ML-r2SCAN+rVV10 gives a P63/mmc Ti (10-10)/Cmce LaOS (201) stack, coincidence cell 2 an interface dipole of 0.85 eV.

ML-r2SCAN+rVV10 predicts that an I-42d CuPN2 (101)/F-43m TiNiSn (110) stack has an interface dipole of 0.60 eV.

ML-r2SCAN+rVV10 gives a Fm-3m ThN (111)/I-42d CuGaSe2 (101) stack, coincidence cell 2 an interface dipole of -0.91 eV.

ML-r2SCAN+rVV10 predicts that a F-43m ZnTe (110)/C2/c Lu2SiO5 (10-1) stack has an interface dipole of 0.24 eV.

ML-r2SCAN+rVV10 gives a Pm-3m TmTl (110)/R-3 MnTiO3 (10-14) stack an interface dipole of -0.07 eV.

ML-r2SCAN+rVV10 predicts that a Fm-3m MnS (100)/Fm-3m K2Pt (110) stack, coincidence cell 2 has an interface dipole of 1.74 eV.

ML-r2SCAN+rVV10 predicts that Fm-3m K2S(110) on Fm-3m HfO2(111) has an interface dipole of -1.86 eV.

ML-r2SCAN+rVV10 gives Pm-3m TmTl(100) on Fm-3m RbF(100) an interface dipole of 3.50 eV.

ML-r2SCAN+rVV10 predicts that R-3m KErTe2(10-11) on F-43m InSb(110) has an interface dipole of -0.86 eV.

ML-r2SCAN+rVV10 gives P4/mmm CoPt(001) on P21 Te2O5(001) an interface dipole of -1.19 eV.

ML-r2SCAN+rVV10 predicts that a Fm-3m RbF (100)/P42/m La2Pd2O5 (110) stack has an interface dipole of -1.35 eV.

ML-r2SCAN+rVV10 gives a P4/mbm Hf3Ge2 (110)/I-42m Cu2ZnGeS4 (001) stack an interface dipole of -0.51 eV.

ML-r2SCAN+rVV10 gives a Pnma CaSc2O4 (001)/R-3 ScCl3 (0001) stack an interface dipole of 0.20 eV.

ML-r2SCAN+rVV10 predicts that a P41212 Ti5Si4 (001)/Fm-3m CaTe (100) stack has an interface dipole of 0.36 eV.

ML-r2SCAN+rVV10 predicts that a P63/mmc GaS (0001)/Pnna BiTaO4 (100) stack, coincidence cell 2 has an interface dipole of -0.13 eV.

ML-r2SCAN+rVV10 predicts that a Fd-3m ZrMo2 (111)/P-3m1 PtS2 (0001) stack, coincidence cell 2 has an interface dipole of -1.61 eV.

ML-r2SCAN+rVV10 gives a P63/mmc Ru (0001)/Fddd Sc2Se3 (111) stack an interface dipole of 0.61 eV.

ML-r2SCAN+rVV10 gives a Cmcm Ta3N5 (110)/P2/c InNbO4 (110) stack an interface dipole of 0.24 eV.

ML-r2SCAN+rVV10 gives a P4/nmm AgLaOS (001)/Fd-3m ZnGa2O4 (100) stack, coincidence cell 2 an interface dipole of -1.37 eV.

ML-r2SCAN+rVV10 gives a Fm-3m ScSb (100)/P63/mmc GaS (0001) stack an interface dipole of 0.13 eV.

ML-r2SCAN+rVV10 predicts that a Fm-3m NaCl (110)/Cmcm InBr (010) stack has an interface dipole of -0.14 eV.

ML-r2SCAN+rVV10 gives a P63mc ZnO (0001)B/P-4m2 AlInP2 (100) [zincblende (110)] stack an interface dipole of -0.63 eV.

ML-r2SCAN+rVV10 predicts that a Fm-3m CoSi2 (111)/P42/nmc HfO2 (100) stack, coincidence cell 3 has an interface dipole of 2.43 eV.

ML-r2SCAN+rVV10 predicts that a Fm-3m NaF (100)/P-31m BaSb2O6 (11-20) stack has an interface dipole of -1.85 eV.

ML-r2SCAN+rVV10 predicts that a Fm-3m SrO (100)/Pmn21 Cu2HgSiSe4 (010) stack has an interface dipole of -1.18 eV.

ML-r2SCAN+rVV10 gives a Pnma Sr2Ge (001)/Pm-3m CsPbCl3 (110) stack an interface dipole of -1.40 eV.

ML-r2SCAN+rVV10 gives a P6/mmm YbSi2 (10-11)/Fm-3m CdO (100) stack an interface dipole of 0.32 eV.

ML-r2SCAN+rVV10 predicts that a P-4m2 InGaSb2 (100) [zincblende (110)]/I-4 ZnAl2Te4 (100) stack has an interface dipole of -0.45 eV.

ML-r2SCAN+rVV10 predicts that Fm-3m NiSi2(110) on Pbca PdSe2(001) has an interface dipole of -0.08 eV.

ML-r2SCAN+rVV10 gives a P63/mmc Hf (10-10)/Fm-3m SrTe (100) stack an interface dipole of 1.31 eV.

ML-r2SCAN+rVV10 gives a P-3m1 PtS2 (0001)/Fm-3m ZrO2 (111) stack an interface dipole of -0.12 eV.

ML-r2SCAN+rVV10 predicts that a Fm-3m Na2S (110)/P-4m2 AlInP2 (100) [zincblende (110)] stack has an interface dipole of -2.25 eV.